* Pt5AlGa (P4/mmm): ML-r2SCAN bulk modulus B 218 GPa
* HoPdBi (F-43m): ML-r2SCAN bulk modulus B 90 GPa
* Ti3NbAl8Te6Mo3 (I4_1md): ML-r2SCAN bulk modulus B 86 GPa
* BaY2F8 (BYF) (I-42m): ML-r2SCAN bulk modulus B 74 GPa
* Nb4NiO8 (I4/m): ML-r2SCAN bulk modulus B 195 GPa
* Bi2MnZr3Hf3 (P-62m): ML-r2SCAN bulk modulus B 103 GPa
* SrCo4Al2Ge2 (P4/mmm): ML-r2SCAN bulk modulus B 83 GPa
* IrZr2Ge (P2_1/m): ML-r2SCAN bulk modulus B 146 GPa
* YP (Fm-3m): ML-r2SCAN bulk modulus B 90 GPa
* Sc6Lu2Na3Cs9Br36 (Pc): ML-r2SCAN+rVV10 bulk modulus B 17 GPa
* ScCoCu (Fmmm): ML-r2SCAN bulk modulus B 120 GPa
* Ga2Ag3Ir (Cmmm): ML-r2SCAN bulk modulus B 128 GPa
* NbNiPt2 (I4/mmm): ML-r2SCAN bulk modulus B 263 GPa
* AlIr4Ba2Ge3 (R-3m): ML-r2SCAN bulk modulus B 98 GPa
* Cu2Ti2Mg3La2O11 (P6_3): ML-r2SCAN+U bulk modulus B 132 GPa
* NbLaMg2O6 (Pc): ML-r2SCAN bulk modulus B 157 GPa